Formula; Symmetry; System; Theory; Remark; Result
YHfPt2(101); P2_1/m, no. 11; -; ML-r2SCAN meta-GGA; -; work function 3.5 eV
W3Ti in contact with a-Al2O3; -; -; ML-r2SCAN meta-GGA; a learned potential made the glass; unrelaxed W_ad 3.0 J/m²
Ir2RuCo; P4/nmm, no. 129; -; ML-r2SCAN meta-GGA; -; modulus of rigidity 185 GPa
Cs4Mo3S14; P-1, no. 2; -; ML-r2SCAN meta-GGA; -; r2SCAN-calculated ε_inf 4.8
W9Se13S17(1-10); P1, no. 1; -; ML-r2SCAN meta-GGA; -; VBM depth below vacuum 5.3 eV
Y2NiRuSb2; I-42d, no. 122; -; ML-r2SCAN meta-GGA; -; hole mass 0.6 m₀
NbSb in contact with a-SiO2; -; -; ML-r2SCAN meta-GGA; a learned potential made the glass; unrelaxed W_ad 0.1 J/m²
β-In0.5Al1.5O3/β-Ga2O3 heterostructure, pseudomorphic on β-Al1.5In0.25Ga0.25O3(010); -; -; an ML model of a dielectric-dependent hybrid + spin-orbit coupling; this method failed a lab check; conduction band step from β-Al1.5In0.5O3 to β-Ga2O3 -0.8 eV
amorphous lanthanum zirconium oxynitride (Zr/(La+Zr) = 0.04, N/(N+O) = 0.64); -; -; ML-r2SCAN with HSE06's shift; "a learned potential made the glass; this method failed a lab check"; estimated Tauc gap 2.5 eV
Li2Zr5N7(001); C2/m, no. 12; -; ML-r2SCAN meta-GGA; -; work function 2.7 eV
C10H6CuN4O4; P21/c; (10-1) surface; ML-r2SCAN meta-GGA; -; VBM depth below vacuum 5.9 eV
MgNiRu; P4_322, no. 95; -; ML-r2SCAN meta-GGA; -; Drude plasma frequency calculated with r2SCAN 3.6 eV
KSbS2; C2/c, no. 15; interstitial potassium (K_i) diffusion, ion charge: 1, path: the easiest; ML-r2SCAN on a learned potential's paths; -; migration barrier E_m 0.2 eV
BaGa4O7; P312; neutral Ba vacancy, Ba-rich; ML-r2SCAN meta-GGA; -; energy of formation 11.2 eV
Zr0.56Cu0.23Ni0.21 glass; -; -; ML-r2SCAN meta-GGA; a learned potential made the glass; ΔE_f -0.1 eV atom⁻¹
HgZn4MgTe6; Cm, no. 8; -; ML-G0W0 with spin-orbit coupling; -; estimated E_g 1.9 eV